compound & symmetry & functional & estimated band gap [eV] \\
\hline
NiAlBO4 & P-6c2 & ML-HSE06 & 5.12 \\
Ni3VS4 & P-43m & ML-HSE06 & 0.89 \\
Te$_{3}$MoSe & C2/c & ML-GW (G0W0 from r2SCAN) & 0.78 \\
NaYZn$_{2}$F$_{8}$ & Cmmm & ML-HSE06 & 7.09 \\
Cu$_{2}$CdB$_{2}$O$_{6}$ & P2$_{1}$/c & ML-DD-r2SCANH with spin-orbit coupling & 4.62 \\
Ag$_{3}$AlGa$_{2}$Te$_{6}$ & I-4 & ML-HSE06+D3 & 1.55 \\
Ca$_{2}$MnSn$_{3}$Te$_{6}$ & P-1 & ML-HSE06 & 1.21 \\
CoMnO$_{2}$ & P-4m2 & ML-HSE06 & 1.85 \\
Ba$_{4}$YZr$_{3}$Te$_{12}$Pd$_{4}$ & P2$_{1}$/m & ML-HSE06 & 0.00 \\
CoTi2Ta2O10 & P42/mnm & ML-HSE06 & 3.37 \\
YCuGaGe$_{2}$ & I-4m2 & ML-HSE06 & 0.00 \\
Co2NiMnClF7 & P21/m & ML-HSE06 & 4.30 \\